SiC2N4 (110) [Pn-3m] on top of strontium disulfide (112) [I4/mcm], lattice match 3 | ML-r2SCAN+rVV10 with HSE06 band edges | VBM of SiC2N4 relative to SrS2 -2.21 eV
InSbS3 (001) [Pnma] on top of gallium oxide (100) [C2/m] | ML-r2SCAN+rVV10 with HSE06 band edges | VBM of InSbS3 relative to Ga2O3 1.32 eV
Zr2O2SeS (P4mm, #99), hydrogen in an interstitial position | an ML model of the study of a defect (r2SCAN+rVV10, against HSE06's band edges) (remark: further charges may be stable) | defect formation energy at mid-gap under the most favorable growth conditions 1.90 eV
CrBr3 bilayer | ML-r2SCAN+rVV10 (remark: this method failed a lab check) | separation work 0.202 J/m²
1L tungsten diselenide/amorphous hafnium oxide interface | ML-r2SCAN with hybrid band edges (remark: a learned potential made the glass; this method failed a lab check) | CBM of HfO2 relative to WSe2 1.53 eV
interface between chromium (110) and vanadium pentoxide (001) (shcherbinaite structure) | ML-r2SCAN+rVV10 with HSE06 band edges | Ec − EF at the interface 0.34 eV
Tm4RhTe2Se (P2/m) | ML-r2SCAN+rVV10 | elastic shear modulus 37.6 GPa
amorphous La35Al31Hf24Si10 oxide | ML-DFT-r2SCAN (remark: a learned potential made the glass) | static dielectric constant 16.2
NbRu (101) [P4/mmm]/Ca3BN3 (110) [P4/mmm] junction | ML-r2SCAN+rVV10 (remark: this method failed a lab check) | interface separation energy 2.07 J/m²
Mn3Au12In (P4/mmm) | ML-DFT-r2SCAN | heat of formation -0.17 eV per atom
europium contact to aluminum phosphide (110) | ML-r2SCAN with HSE06 band edges (remark: this method failed a lab check) | Ec − EF at the interface 0.50 eV
amorphous Ge22Ta72Se6 | ML-r2SCAN+rVV10 (remark: a learned potential made the glass) | formation energy relative to the pure elements -0.12 eV per atom